amorphous Mg23.9Si16.1Ta3.5O40.1N16.4 by ML-HSE06 (remark: a learned potential made the glass) -> predicted gap with tail states 4.10 eV
amorphous Se-Ga-Te (19 at.% Ga and 11 at.% Te, balance Se) by ML-HSE06 (remark: a learned potential made the glass) -> predicted gap without tail states 1.68 eV
amorphous Se-S-Ga-Ge (17 at.% S, 16 at.% Ga and 7 at.% Ge, balance Se) by ML-r2SCAN+D3 (remark: a learned potential made the glass) -> predicted gap without tail states 1.46 eV
amorphous silicon indium tantalum oxide (Si0.36In0.32Ta0.32O2) by ML-HSE06 (remark: a learned potential made the glass) -> predicted gap with tail states 4.74 eV
amorphous Al58Se42 oxide by ML-HSE06 (remark: a learned potential made the glass) -> predicted gap with tail states 4.70 eV
amorphous Si76Al16La8 oxynitride with 36% N by ML-r2SCAN (remark: a learned potential made the glass) -> predicted gap with tail states 3.33 eV
amorphous As43Se41Te16 by ML-r2SCAN+D3 (remark: a learned potential made the glass) -> predicted gap without tail states 1.43 eV
amorphous Si0.66Ti0.22Ta0.12O1.909N0.1 by ML-r2SCAN (remark: a learned potential made the glass) -> predicted gap with tail states 2.86 eV